Within ML-r2SCAN, TiNi3 in contact with CdTe(001) is found to have an energy per unit interface area of 1.2 J m⁻².
CrB in contact with Si(001), with Ge segregated at the interface was studied in ML-r2SCAN, where its energy per unit interface area equals 1.8 J m⁻².
Within ML-r2SCAN, FeNi in contact with AlSb(001) is found to have an energy per unit interface area of 1.7 J m⁻².
Within ML-r2SCAN, CoSn2 in contact with O-terminated diamond(111) is found to have an energy per unit interface area of -2.5 J m⁻².
Within ML-r2SCAN, MoB on Si(001) is found to have an energy per unit interface area of 1.7 J m⁻².
Within ML-r2SCAN, La5Si3 in contact with 3C-SiC(110) is found to have an energy per unit interface area of 1.7 J m⁻².
Nb3Pt in contact with SiGe(001) was studied in ML-r2SCAN, where its energy per unit interface area equals 0.5 J m⁻².
CuAl in contact with CdS(0001) was studied in ML-r2SCAN, where its energy per unit interface area equals 0.4 J m⁻².